Surrogate-model predictions

Formula & Method & Remark & Work of separation [J/m^2] \\
\hline
P6/mmm YGa2(11-20) on P63/mmc Co(0001) & estimated r2SCAN+rVV10 & - & 3.24 \\
orthorhombic Ba$_3$P$_4$ (110)/hexagonal YCuO$_2$ (11$\bar{2}$0) & estimated r2SCAN+rVV10 & - & 1.26 \\
tetragonal Hf$_3$Te$_2$ (001)/orthorhombic Ag$_3$Sn (100) & estimated r2SCAN+rVV10 & - & 0.57 \\
Fm-3m TaN(100) on P4/nmm PrOI(001) & estimated r2SCAN+rVV10 & this method failed a lab check: work of separation & 0.37 \\
bcc Cs (110)/orthorhombic AlInN$_2$ (110) [wurtzite (10-10)] & estimated r2SCAN+rVV10 & this method failed a lab check: work of separation & 0.95 \\
bcc Li (110)/cubic ScS (100) & estimated r2SCAN+rVV10 & - & 0.75 \\
Cr(110) on HfO2(210) (polar orthorhombic hafnia structure) & estimated r2SCAN+rVV10 & this method failed a lab check: a work of adhesion's change between two substrates & 1.74 \\
hexagonal V$_2$AlC (0001)/cubic ScPd$_3$ (111) & estimated r2SCAN+rVV10 & - & 4.7 \\
tetragonal V$_3$B$_2$ (110)/hexagonal TaB$_2$ (0001) & estimated r2SCAN+rVV10 & - & 6.3 \\
Mo(110) on Mo5Si3(101) (W5Si3 structure) & estimated r2SCAN+rVV10 & this method has passed no lab check, and failed one on pairs that react & 4.67 \\
rhombohedral RbIO$_3$ (11$\bar{2}$0)/rhombohedral KDyS$_2$ (10$\bar{1}$4) & estimated r2SCAN+rVV10 & - & 0.51 \\
hexagonal SrPd$_5$ (0001)/cubic TmAu (100) & estimated r2SCAN+rVV10 & - & 4.01 \\
monoclinic TaSe$_3$ (001)/CrB-type NiB (110) & estimated r2SCAN+rVV10 & - & 1.4 \\
orthorhombic ScGe (001)/tetragonal TiH$_2$ (101) & estimated r2SCAN+rVV10 & - & 1.77 \\
orthorhombic BaPdS$_2$ (010)/cubic BeSe (110) & estimated r2SCAN+rVV10 & - & 0.35 \\
tetragonal Nb$_{21}$S$_8$ (100)/hexagonal Zr (0001) & estimated r2SCAN+rVV10 & - & 3.6 \\
hexagonal Dy (10$\bar{1}$1)/PbFCl-type BaHCl (001) & estimated r2SCAN+rVV10 & this method failed a lab check: work of separation & 0.51 \\
P42/mmc PtS(001) on C2/c BiVO4(010) & estimated r2SCAN+rVV10 & - & 0.44 \\
hexagonal Ti (10$\bar{1}$1)/monoclinic Ta$_2$O$_5$ (110) & estimated r2SCAN+rVV10 & this method failed a lab check: work of separation & 3.05 \\
I4/mcm Fe2B(001) on Pm-3m RuAl(111) & estimated r2SCAN+rVV10 & - & 4.6 \\
Cmcm ZrSi2(010) on Fm-3m ThSe(100) & estimated r2SCAN+rVV10 & - & 2.28 \\
C15 MgCu$_2$ (100)/cubic LaSe (100) & estimated r2SCAN+rVV10 & - & 1.4 \\
P-3m1 Er2O2Se(0001) on C2/m AlNbO4(20-1) & estimated r2SCAN+rVV10 & - & 0.72 \\
hexagonal ZrB$_2$ (10$\bar{1}$1)/tetragonal Ti$_4$O$_5$ (001) & estimated r2SCAN+rVV10 & - & 2.94 \\
cubic V$_3$Sb (100)/CaCu5-type YCo$_5$ (10$\bar{1}$0) & estimated r2SCAN+rVV10 & - & 4.5 \\
Fm-3m CoSi2(110) on P-3m1 ZrSe2(0001) & estimated r2SCAN+rVV10 & this method failed a lab check: work of separation & 0.57 \\
rhombohedral KSmS$_2$ (0001)/rhombohedral KTbS$_2$ (0001) & estimated r2SCAN+rVV10 & - & 1.23 \\
CuZn (110) deposited on Ti-terminated CaTiO$_3$ (010) & estimated r2SCAN+rVV10 & this method failed a lab check: a work of adhesion's change between two substrates & 0.91 \\
fluorite CaF$_2$ (110)/double perovskite Ca$_3$WO$_6$ (001) & estimated r2SCAN+rVV10 & - & 1.12 \\
hexagonal Ru (10$\bar{1}$0)/antifluorite Rh$_2$P (111) & estimated r2SCAN+rVV10 & - & 3.7 \\
Pm-3m NdZn(110) on Fm-3m Cu(110) & estimated r2SCAN+rVV10 & - & 2.79 \\
cubic FeSi (110)/half-Heusler YNiSb (110) & estimated r2SCAN+rVV10 & - & 3.05 \\